Rough figures, taken from calculations and perturbed at random

Calculations on a Zr$_{Ga}$-Cl$_{O}$ pair in β-gallium sesquioxide (space group C2/m, monoclinic) with approximate HSE06 yield a binding energy of the complex (positive means attraction) for E$_{F}$ at the CBM of -0.77 eV.

Calculations on B on Si's site next to C on O's site in α-quartz SiO2 (space group P3221) with approximate HSE06 yield a binding energy of the complex (positive means attraction) for (B$_{Si}$-C$_{O}$)′ formed from B$_{Si}$′ + C$_{O}^{×}$ of 0.72 eV.

With approximate HSE06, we obtain for a Si$_{Hf}$-Si$_{Hf}$ pair in o-hafnium(IV) oxide (space group Pca2$_{1}$, orthorhombic) a binding energy of the complex (positive means attraction) for (Si$_{Hf}$-Si$_{Hf}$)′′ formed from Si$_{Hf}$′ + Si$_{Hf}$′ of 1.91 eV.

Calculations on a Zn$_{Ga}$-Hf$_{In}$ pair in indium gallium zinc oxide (space group P2/m, monoclinic) (long-range-ordered alloy) with approximate HSE06 yield a binding energy of the complex (positive means attraction) for E$_{F}$ at the VBM of 0 eV.

With approximate HSE06, we obtain for a Cr$_{i}$-Au$_{Si}$ pair in elemental silicon a binding energy of the complex (positive means attraction) for (Au$_{Si}$-Cr$_{i}$)$^{×}$ formed from Au$_{Si}$′ + Cr$_{i}^{•}$ of 1.77 eV.

With approximate HSE06, we obtain for Ge on Si's site next to Mg on Si's site in 4H-SiC (space group P63mc) a binding energy of the complex (positive means attraction) for E$_{F}$ at the CBM of -0.13 eV.

With approximate HSE06, we obtain for a Be$_{C}$-Be$_{C}$ pair in diamond (carbon) a binding energy of the complex (positive means attraction) for (Be$_{C}$-Be$_{C}$)′′ formed from Be$_{C}$′ + Be$_{C}$′ of 1.91 eV.

With approximate HSE06, we obtain for a F$_{i}$-Be$_{Ga}$ pair in gallium mononitride (remark: Be_Ga–F_i can rearrange into a lower defect; F_i can rearrange into a lower defect) a binding energy of the complex (positive means attraction) for (Be$_{Ga}$-F$_{i}$)′ formed from Be$_{Ga}$′ + F$_{i}^{×}$ of 0.59 eV.

With approximate HSE06, we obtain for Be on Ga's site next to a vacancy of As in zinc-blende GaAs (space group F-43m) (remark: the host may rearrange around Be_Ga–v_As(-2); v_As can rearrange into a lower defect) a binding energy of the complex (positive means attraction) for (Be$_{Ga}$-v$_{As}$)′′ formed from Be$_{Ga}$′ + v$_{As}$′ of -0.55 eV.

Calculations on an O$_{N}$-Ge$_{Al}$ pair in aluminium nitride with approximate HSE06 yield a binding energy of the complex (positive means attraction) for neutral pair from neutral constituents of 3.8 eV.